Please note that all values here are machine-learned estimates of the indicated method's results, not actual calculations or measurements. Some random noise has been added.

With exchange and correlation described by surrogate r2SCAN, the bulk-to-interface transfer energy (dopant energy at the best interface site minus that in the semiconductor) for the VSi2/Ge(111) heterointerface hosting the Nb interstitial (remark: an idealized interface) is about -3.4 eV.
Result for PtIn2 (relaxed from COD 9009697) on Si(001) with Cu at an interstitial site at the interface (remark: an idealized interface), surrogate r2SCAN level, dopant segregation energy: -0.7 eV.
The bulk-to-interface segregation energy that surrogate r2SCAN assigns to Be on the Ge sublattice at the plane of contact between TiNiGa and Ge(110) (remark: an idealized interface) is -1.1 eV.
Q: What is the surrogate r2SCAN solute segregation energy (energy with the dopant at its preferred interface site less that with it in the semiconductor) for Sb occupying one Ge site at the interface of RhSi (FeSi type) on Ge(110) (remark: an idealized interface)? A: about -1.3 eV.
